Neural-network predictions for materials that may not exist.

AuInSe$_2$ in P$\bar{4}$2$_1$m by ML-HSE06 -> predicted energy band gap 2.26 eV
Mg$_5$Ga$_6$O$_{14}$ in Pmma by ML-HSE06 -> predicted energy band gap 4.41 eV
BaGa$_4$B$_2$Sb$_4$As in P4/nmm by ML-HSEsol -> predicted energy band gap 0.00 eV
Ni$_2$MgTe$_4$ in P1 by ML-HSE06 -> predicted energy band gap 0.00 eV
Li$_5$NiO$_4$ in Aea2 by ML-HSE06 -> predicted energy band gap 3.12 eV
CsRbI3 in Pnma by ML-HSE06+D3 -> predicted energy band gap 2.39 eV
In17NbSb6S36 in Pm by ML-HSEsol -> predicted energy band gap 0.86 eV
CoRb$_4$F$_{10}$ in C2/m by ML-HSE06 -> predicted energy band gap 1.77 eV